Output of a DFT surrogate for possibly hypothetical materials.

crystal & space group & system & method & remark & result \\
\hline
CoZn$_{13}$ in contact with AlN(0001) & - & - & ML-r2SCAN meta-GGA & - & interfacial energy per unit area (γ$_{int}$) 1.72 J/m² \\
orthorhombic Pt$_3$Zn$_2$Ti$_2$Hf$_2$ (101) & Fddd & - & an ML model of the study of adsorption in HSE06 (starting from r²SCAN+rVV10's structures) & - & HSE06 adsorption energy of H -0.91 eV \\
hexagonal Ti & P6$_3$/mmc & single copper impurity atom & ML-r²SCAN+rVV10 & - & enthalpy of dissolution of the solute from its elemental form 0.44 eV \\
monoclinic Ti$_4$AlC$_3$ & P2/m & - & ML-r2SCAN meta-GGA & - & average linear thermal expansion coefficient at 300 K 6.5 ppm/K \\
Nb$_3$Au$_2$ in contact with AlSb(001) & - & - & ML-r²SCAN with HSE06 band edges & this method failed a lab check & n-type barrier height 1.00 eV \\
orthorhombic SnF$_4$ & Ccce & - & ML-r²SCAN+rVV10 & - & hole effective mass m$_p$* 5.0 m0 \\
Fd-3m La2Hf2O7(110) on C2/m AlWO4(20-1) & - & - & ML-r²SCAN+rVV10 & this method failed a lab check & W$_{sep}$ 0.83 J/m² \\
PtO(SeO4) & P212121 & - & ML-r²SCANh & - & ε$_∞$ 4.70 \\